# A fitted model's guesses for materials that may not exist

ML-r2SCAN+rVV10 predicts that the ZrBr homobilayer (remark: this method failed a lab check) has a work of separation W_sep of 0.277 J/m^2.